Estimated by a model fitted to DFT

Calculations on the chlorine-potassium pair (Cl_{i}–K_{B}) in h-boron nitride with ML-estimated HSE (remark: shallow levels aren't counted) yield an E_CBM - E(+1/0) of 4.3 eV. Calculations on interstitial Cu next to interstitial Mn in β-Ga2O3 in C2/m with ML-predicted HSE (remark: shallow levels aren't counted) yield an E_CBM - E(+4/+3) of 2.82 eV.